Estimates for ideal, clean interfaces

tetragonal ZrSiSe(001)/trigonal Ge2Sb2Te5(0001) interface; ML-r2SCAN+rVV10 (remark: this method failed a lab check: work of separation); interfacial work of separation 0.27 J/m^2
hexagonal Zr5Al3C(0001)/tetragonal BaS3(100) interface; ML-r2SCAN+rVV10 (remark: this method failed a lab check: work of separation); interfacial work of separation 3.53 J/m^2
tetragonal TaAs(001)/orthorhombic Pd3S(111) interface; ML-r2SCAN+rVV10; interfacial work of separation 4.09 J/m^2
I-43d Cu15Si4(100) on Pnnm Pd2B(010); ML-r2SCAN+rVV10; interfacial work of separation 2.94 J/m^2
cubic TiRu(100)/B27-TiB(001) interface; ML-r2SCAN+rVV10; interfacial work of separation 6.25 J/m^2
trigonal Ag2F(01-11)/fcc Cu(100) interface; ML-r2SCAN+rVV10; interfacial work of separation 2.08 J/m^2
NaCl-type LaBi(100)/tetragonal Hf2Si(001) interface; ML-r2SCAN+rVV10; interfacial work of separation 2.2 J/m^2
orthorhombic Ru2Si(010)/tetragonal Zr3GeO8(001) interface; ML-r2SCAN+rVV10 (remark: this method failed a lab check: work of separation); interfacial work of separation 1.54 J/m^2
tetragonal FeNi(101)/cubic BaS(100) interface; ML-r2SCAN+rVV10 (remark: this method failed a lab check: work of separation); interfacial work of separation 1.09 J/m^2
Ibam SiS2(110) on P4/nmm WO3(001); ML-r2SCAN+rVV10; interfacial work of separation 0.19 J/m^2
cubic HoTl(100)/pyrite-type PdAs2(100) interface; ML-r2SCAN+rVV10; interfacial work of separation 2.93 J/m^2
tetragonal MgSiAs2(100)/hexagonal Sc2O2S(0001) interface; ML-r2SCAN+rVV10; interfacial work of separation 0.87 J/m^2
face-centered cubic Ni(100)/cubic NiAl(110) interface; ML-r2SCAN+rVV10; interfacial work of separation 4.68 J/m^2
P6/mmm TiB2(0001) on Pm-3n Nb3Sn(100); ML-r2SCAN+rVV10; interfacial work of separation 4.49 J/m^2
Cmce CoGe2(201) on Cmcm YGe(001); ML-r2SCAN+rVV10; interfacial work of separation 2.17 J/m^2
monoclinic AlNbO4(20-1)/cubic MnS(100) interface; ML-r2SCAN+rVV10; interfacial work of separation 0.71 J/m^2
rhombohedral SrSn2As2(0001)/orthorhombic Pd3B(010) interface; ML-r2SCAN+rVV10; interfacial work of separation 1.79 J/m^2
SiO2(100) [P43212]/cubic PbSe(111) interface; ML-r2SCAN+rVV10; interfacial work of separation 1.47 J/m^2
Al3Sc(111)/TaN-terminated ε-Fe2N-type Ta2N(10−11) stack; ML-r2SCAN+rVV10 (remark: this method has passed no lab check, and failed one on pairs that react); interfacial work of separation 2.52 J/m^2
I4/m Nb21S8(110) on Fm-3m Au(111); ML-r2SCAN+rVV10; interfacial work of separation 3.78 J/m^2
tetragonal Nb21S8(100)/rock-salt PaN(100) interface; ML-r2SCAN+rVV10; interfacial work of separation 3 J/m^2
hexagonal Pd2Ge(10-10)/cubic Si(100) interface; ML-r2SCAN+rVV10 (remark: this method failed a lab check: work of separation); interfacial work of separation 2.52 J/m^2
rock-salt KF(100)/orthorhombic ZnSiN2(010) interface; ML-r2SCAN+rVV10; interfacial work of separation 0.79 J/m^2
perovskite GdScO3(100)/tetragonal SnO(001) interface; ML-r2SCAN+rVV10; interfacial work of separation 0.43 J/m^2
TaN(11-20) [P-6m2]/fluorite-type NiSi2(111) interface; ML-r2SCAN+rVV10; interfacial work of separation 3.02 J/m^2
hexagonal Tm(0001)/bcc Mo(100) interface; ML-r2SCAN+rVV10; interfacial work of separation 3.67 J/m^2
body-centered tetragonal In(110)/cubic OsSi(100) interface; ML-r2SCAN+rVV10 (remark: this method failed a lab check: work of separation); interfacial work of separation 2.52 J/m^2
tetragonal TaP(101)/orthorhombic Ta5B6(010) interface; ML-r2SCAN+rVV10; interfacial work of separation 4.26 J/m^2
cubic Fe(100)/tetragonal PtS(101) interface; ML-r2SCAN+rVV10 (remark: this method failed a lab check: work of separation); interfacial work of separation 2.52 J/m^2
cubic LaB6(111)/tetragonal PdHg(101) interface; ML-r2SCAN+rVV10; interfacial work of separation 1.85 J/m^2
hexagonal MoS2(0001)/rock-salt KH(110) interface; ML-r2SCAN+rVV10; interfacial work of separation 0.31 J/m^2
P21/c Co2Al9(101) on P63mc GaN(10-10); ML-r2SCAN+rVV10 (remark: this method failed a lab check: work of separation); interfacial work of separation 2.45 J/m^2